Learned estimates of DFT results for possibly hypothetical materials (not first-principles results).

1. orthorhombic SiSe2(110)/orthorhombic GeS(100) heterostructure: ML-r2SCAN+rVV10 with HSE06 band edges band offset VBM(SiSe2) − VBM(GeS) -1.23 eV
2. Pnma LaInO3(100) on Pnma CaH2(011), fit 2: ML-r2SCAN+rVV10 with HSE06 band edges band offset VBM(LaInO3) − VBM(CaH2) -0.79 eV
3. Pm-3m CsAu(110) on P4/nmm BiOF(001): ML-r2SCAN+rVV10 with HSE06 band edges band offset VBM(CsAu) − VBM(BiOF) 3.28 eV
4. cubic GeTe(100)/tetragonal MnF2(110) heterostructure: ML-r2SCAN+rVV10 with HSE06 band edges band offset VBM(GeTe) − VBM(MnF2) 2.61 eV
5. tetragonal Th2N2Te(101)/cubic GaSb(110) heterostructure: ML-r2SCAN+rVV10 with HSE06 band edges band offset VBM(Th2N2Te) − VBM(GaSb) -0.23 eV
6. 4H SiC(11-20)/tetragonal CdGeAs2(110) heterostructure: ML-r2SCAN+rVV10 with HSE06 band edges band offset VBM(SiC) − VBM(CdGeAs2) -1.08 eV
7. tetragonal LaOF(001)/orthorhombic SrCO3(001) heterostructure: ML-r2SCAN+rVV10 with HSE06 band edges band offset VBM(LaOF) − VBM(SrCO3) 0.90 eV
8. cubic CsHgF3(110)/rock-salt TbN(100) heterostructure: ML-r2SCAN+rVV10 with HSE06 band edges (remark: 4f levels left out) band offset VBM(CsHgF3) − VBM(TbN) -1.86 eV
9. rhombohedral RbLaSe2(0001)/tetragonal CuGaS2(101) heterostructure: ML-r2SCAN+rVV10 with HSE06 band edges band offset VBM(RbLaSe2) − VBM(CuGaS2) 1.88 eV
10. cubic CeO2(111)/trirutile ZnSb2O6(101) heterostructure: ML-r2SCAN+rVV10 with HSE06 band edges band offset VBM(CeO2) − VBM(ZnSb2O6) 0.30 eV
11. cubic KMgF3(100)/monoclinic Ga2O3(100) heterostructure: ML-r2SCAN+rVV10 with HSE06 band edges band offset VBM(KMgF3) − VBM(Ga2O3) -2.22 eV
12. tetragonal BaO2(001)/monoclinic Sb2AsS2(20-1) heterostructure: ML-r2SCAN+rVV10 with HSE06 band edges band offset VBM(BaO2) − VBM(Sb2AsS2) -1.47 eV